Surrogate-model predictions

{"compound": "Hf₃Al₃C₅(0001)/Cs₂P₃(001) interface", "method": "ML-estimated r²SCAN+rVV10", "remark": "this method failed a lab check: work of separation", "work of separation per unit area [J/m²]": 0.33}
{"compound": "TbHg(100)/t-ZrO₂(101) interface", "method": "ML-estimated r²SCAN+rVV10", "remark": "this method failed a lab check: work of separation", "work of separation per unit area [J/m²]": 1.85}
{"compound": "Fm-3m YB12(100) on P63mc GaN(11-20)", "method": "ML-estimated r²SCAN+rVV10", "remark": "this method failed a lab check: work of separation", "work of separation per unit area [J/m²]": 3.34}
{"compound": "ZrPtGe(100)/LaCu₂(101̄1) interface", "method": "ML-estimated r²SCAN+rVV10", "work of separation per unit area [J/m²]": 2.52}
{"compound": "CaZnF₄(101)/monoclinic BiVO₄(111̄) interface", "method": "ML-estimated r²SCAN+rVV10", "work of separation per unit area [J/m²]": 1.28}
{"compound": "ZrNi₃(0001)/OsP₂(010) interface", "method": "ML-estimated r²SCAN+rVV10", "remark": "this method failed a lab check: work of separation", "work of separation per unit area [J/m²]": 3.43}
{"compound": "Cd(101̄0)/MgB₂(101̄1) interface", "method": "ML-estimated r²SCAN+rVV10", "work of separation per unit area [J/m²]": 1.37}
{"compound": "YPt₃(100)/BaCu₂S₂(100) interface", "method": "ML-estimated r²SCAN+rVV10", "remark": "this method failed a lab check: work of separation", "work of separation per unit area [J/m²]": 2.44}
{"compound": "Nb₃Se₄(101̄0)/Mo₃Te₄(011̄2) interface", "method": "ML-estimated r²SCAN+rVV10", "work of separation per unit area [J/m²]": 1.15}
{"compound": "PrHg(110)/SiS₂(100) interface", "method": "ML-estimated r²SCAN+rVV10", "remark": "this method failed a lab check: work of separation", "work of separation per unit area [J/m²]": 0.89}
{"compound": "VH₂(111)/TaMoN(001) interface", "method": "ML-estimated r²SCAN+rVV10", "work of separation per unit area [J/m²]": 1.65}
{"compound": "MgO(100)/Rb₂S₅(001) interface", "method": "ML-estimated r²SCAN+rVV10", "work of separation per unit area [J/m²]": 0.4}
{"compound": "NiTe₂(0001)/AuSn₄(110) interface", "method": "ML-estimated r²SCAN+rVV10", "work of separation per unit area [J/m²]": 0.6}
{"compound": "Ag(111)/Pb(111) interface", "method": "ML-estimated r²SCAN+rVV10", "work of separation per unit area [J/m²]": 1.53}
{"compound": "Ti₂O(101̄0)/CuInSe₂(101) interface", "method": "ML-estimated r²SCAN+rVV10", "remark": "this method failed a lab check: work of separation", "work of separation per unit area [J/m²]": 3.03}
{"compound": "SrNbO₃(010)/CdAs₂O₆(101̄0) interface", "method": "ML-estimated r²SCAN+rVV10", "remark": "this method failed a lab check: work of separation", "work of separation per unit area [J/m²]": 4.26}